Rough figures, taken from calculations and perturbed at random.

For reference, the approximate r²SCAN+rVV10 with HSE06 band edges conduction band offset E<sub>c</sub>(PdSe<sub>2</sub>) − E<sub>c</sub>(WSe<sub>2</sub>) for monolayer PdSe<sub>2</sub> stacked on monolayer WSe<sub>2</sub> is -0.04 eV.
Method: approximate r²SCAN+rVV10 with HSE06 band edges; property: conduction band offset E<sub>c</sub>(SrFI) − E<sub>c</sub>(SiH); structure: monolayer SrFI stacked on monolayer SiH; value: about 0.5 eV.
As for monolayer In2Se3-oct stacked on monolayer GeI<sub>2</sub>, the conduction band offset E<sub>c</sub>(In<sub>2</sub>Se<sub>3</sub>-oct) − E<sub>c</sub>(GeI<sub>2</sub>) with approximate r²SCAN+rVV10 with HSE06 band edges comes out at about -1.61 eV.
Checked the approximate r²SCAN+rVV10 with HSE06 band edges conduction band offset E<sub>c</sub>(MoSeTe) − E<sub>c</sub>(MoSi<sub>2</sub>N<sub>4</sub>) for monolayer MoSeTe stacked on monolayer MoSi<sub>2</sub>N<sub>4</sub> and got 0.57 eV.
Result for monolayer HfSe<sub>2</sub> stacked on monolayer HfSSe, approximate r²SCAN+rVV10 with HSE06 band edges level, conduction band offset E<sub>c</sub>(HfSe<sub>2</sub>) − E<sub>c</sub>(HfSSe): about -0.09 eV.
Question: For monolayer GaS stacked on monolayer W<sub>0.75</sub>Mo<sub>0.25</sub>Se<sub>2</sub>, what is the conduction band offset E<sub>c</sub>(GaS) − E<sub>c</sub>(Mo<sub>0.25</sub>W<sub>0.75</sub>Se<sub>2</sub>) in approximate r²SCAN+rVV10 with HSE06 band edges? Answer: 0.10 eV.
We report the approximate r²SCAN+rVV10 with HSE06 band edges conduction band offset E<sub>c</sub>(ZrSe<sub>2</sub>) − E<sub>c</sub>(PtSe<sub>2</sub>) for monolayer ZrSe<sub>2</sub> stacked on monolayer PtSe<sub>2</sub> as about -0.52 eV.
Going by approximate r²SCAN+rVV10 with HSE06 band edges, the conduction band offset E<sub>c</sub>(BN) − E<sub>c</sub>(In<sub>2</sub>Se<sub>3</sub>-tet) for monolayer BN stacked on monolayer In2Se3-tet should be 2.65 eV.
Approximate r²SCAN+rVV10 with HSE06 band edges | monolayer BiOCl stacked on monolayer ZrNBr | conduction band offset E<sub>c</sub>(BiOCl) − E<sub>c</sub>(ZrNBr) | 0.13 eV
Q: What is the approximate r²SCAN+rVV10 with HSE06 band edges conduction band offset E<sub>c</sub>(Mo<sub>0.75</sub>W<sub>0.25</sub>Te<sub>2</sub>) − E<sub>c</sub>(WS<sub>2</sub>) for monolayer W<sub>0.25</sub>Mo<sub>0.75</sub>Te<sub>2</sub> stacked on monolayer WS<sub>2</sub>? A: 0.29 eV.
For reference, the approximate r²SCAN+rVV10 with HSE06 band edges conduction band offset E<sub>c</sub>(Bi<sub>2</sub>Se<sub>3</sub>) − E<sub>c</sub>(phosphorene) for Bi2Se3 on phosphorene (remark: unreliable, as it has next to no gap) is -1.42 eV.
Checked the approximate r²SCAN+rVV10 with HSE06 band edges conduction band offset E<sub>c</sub>(PtTe<sub>2</sub>) − E<sub>c</sub>(Mo<sub>0.25</sub>W<sub>0.75</sub>Te<sub>2</sub>) for PtTe2 on Mo0.25W0.75Te2 and got -0.27 eV.
As for monolayer HfNBr stacked on monolayer SnS, the conduction band offset E<sub>c</sub>(HfNBr) − E<sub>c</sub>(SnS) with approximate r²SCAN+rVV10 with HSE06 band edges comes out at about -1.1 eV.
The predicted conduction band offset E<sub>c</sub>(WSTe) − E<sub>c</sub>(MoSeS) for monolayer WSTe stacked on monolayer MoSeS (remark: unreliable, as it has next to no gap), using approximate r²SCAN+rVV10 with HSE06 band edges, is 1.6 eV.
Approximate r²SCAN+rVV10 with HSE06 band edges conduction band offset E<sub>c</sub>(PtSeS) − E<sub>c</sub>(PdSe<sub>2</sub>) for monolayer PtSeS stacked on monolayer PdSe<sub>2</sub>: -0.49 eV.
Method: approximate r²SCAN+rVV10 with HSE06 band edges; property: conduction band offset E<sub>c</sub>(Mo<sub>0.75</sub>W<sub>0.25</sub>S<sub>2</sub>) − E<sub>c</sub>(HfSe<sub>2</sub>); structure: Mo0.75W0.25S2 on HfSe2; value: 0.66 eV.
